Estimates, from a fitted model

Columns: ML-estimated E_g [eV]; ML-estimated bulk modulus K [GPa]
Zn0.53Be0.47O: 5.12, 171
MgMo0.98W0.02O4: 4.91, 83
Mn2NiReO6: 1.31, 155
CsLu7Te11: 1.05, 33.5
EuW2BiS9: 1.45, 36.7
Na3Al6BeAu3O16: 2.98, 123
Cl0.4I1.6O7: 3.38, 21.4
CaSb2S6: 1.71, 35.8